Q: What does ML-r2SCAN+rVV10 give for ML PdSe2 contacted by graphite?
A: The energy per unit area to separate the interface into unrelaxed slabs is 0.3 J/m².

Task: estimate the ML-DD-RSH-CAM result for a Ca dopant on a La site (Ca(La)) in double perovskite La2ZnPtO6 (remark: further charges may be stable).
Answer: acceptor ionization energy (0/-) 0.7 eV

Task: estimate the ML-r²SCAN result for Ge3MoN3 [P4/nmm].
Answer: compression modulus 157 GPa

Task: estimate the ML model of the study of adsorption in HSE06 (starting from r2SCAN's structures) result for the (100) Y7Cu8GeS16 surface [Pm].
Answer: ΔE_H* (HSE06) -0.4 eV

Task: estimate the ML-r²SCAN result for Ti2InFe21Si6C [P63/mmc].
Answer: ρ(300 K) 77 uOhm cm

Task: estimate the ML-r2SCAN+rVV10 with HSE06 band edges result for a F dopant on an O site (F(O)) in Au2O(SO3)2 [Pba2] (remark: further charges may be stable).
Answer: acceptor ionization energy (0/-) 2.1 eV

Q: What does an ML model of a learned potential give for melt-quenched amorphous Si0.67Sc0.28Mg0.05O1.362N0.299?
A: The density (d) is 2.8 g cm⁻³.

Task: estimate the ML-DD-r2SCANH with spin-orbit coupling result for Y2ZrO5 [C2/c].
Answer: estimated bandgap 6.5 eV

Q: What does ML-r²SCAN give for the (111) PdAuAl4 surface [P4/mmm]?
A: The work function is 4.4 eV.

Q: What does ML-r2SCAN with HSE06 band edges give for Al on Ti's site in Ca2Ti6GeO15 [C2/m] (remark: further charges may be stable)?
A: The ε(+/0) − Ev is 0.7 eV.

Q: What does ML-r2SCAN+rVV10 give for B-terminated MoB2(0001) covered by Bi(0001) (remark: this method failed a lab check)?
A: The separation work is 0.9 J/m².

Q: What does ML-r²SCAN give for BaGa4GeRuPt3 [P-4m2]?
A: The formation energy from the elements is -0.7 eV/atom.

Task: estimate the ML-r²SCAN result for amorphous Zr65La23Te12 oxide (remark: a learned potential made the glass).
Answer: static dielectric constant ε0 23

Q: What does ML-r2SCAN+rVV10 give for bilayer NbTiSe4 (remark: this method failed a lab check)?
A: The work of adhesion (Wad) is 0.36 J/m².

Task: estimate the ML-r2SCAN+rVV10 result for the (21-30) surface of LaIn3Te6 [P-31c].
Answer: specific surface energy 0.4 J/m²

Q: What does ML-r²SCAN give for the (012) Tl2N2O(PO4)2 surface [P21/c]?
A: The specific surface energy is 0.2 J/m².

Q: What does ML-r2SCAN+rVV10 give for Ir(001) on MoSi2(110) (molybdenum disilicide structure) (remark: this method failed a lab check)?
A: The separation work is 5.5 J/m².

Q: What does ML-r2SCAN+rVV10 give for ML MoSSe (Se side down) contacted by Ti3C2Cl2?
A: The energy per unit area to separate the interface into unrelaxed slabs is 0.3 J/m².

Q: What does ML-r²SCAN give for Ca16Sb4As3PO4 [Pca21]?
A: The static dielectric constant κ is 19.

Q: What does ML-r²SCAN give for the (100) KAgNb2Si4O14 surface [P21]?
A: The specific surface energy is 0.9 J/m².

Task: estimate the ML-HSE06 result for a Ge dopant on a Ga site (Ge(Ga)) in CrGaO3 [P63/mmc] (remark: further charges may be stable).
Answer: ε(+/0) − Ev 3.6 eV

Q: What does ML-r²SCAN give for amorphous SiO2/HfO2 with a mixed-oxide dipole layer (75% V, 25% Cs) (remark: a learned potential made the glass; this method failed a lab check; the HfO2 is largely crystalline)?
A: The shift in threshold voltage is -0.88 V.

Q: What does ML-r²SCAN give for the (10-10) LaY3Ni2 surface [R-3]?
A: The specific surface energy is 1.0 J/m².

Q: What does ML-r²SCAN give for a solid solution of rhodium in copper at a temperature of 650 K?
A: The free energy of grain boundary segregation is -0.1 eV.